Estimates, from a fitted model

# ML-estimated shear modulus [GPa]; ML-estimated thermal conductivity κ [W/(m K)]
CsLi2I3, 7.9, 0.58
Mg0.9Fe0.1O2H2, 37, 6.4
LuO (Fm-3m), 90, 27.7
Ho2Ti2S7, 40, 0.93
B2Ir (P6/mmm), 110, 38.3
Si2P2O, 33, 11.2
FeTe(GeO3)2, 37, 2.51
SrNaP, 29, 2.47
KGd3H10, 34, 3.26
Ga3Ge2Si2C9H27, 6.3, 2.07
Cs2In3AgSe6 (C2/c), 11, 0.496
Mn3Al2(GeO4)3, 80, 3.92
Sm2Hf2O7, 90, 1.96
Ni2O, 56, 23.9
Rb0.5Cs0.5Br, 7.3, 0.93
Co0.9Te0.1, 64, 20.0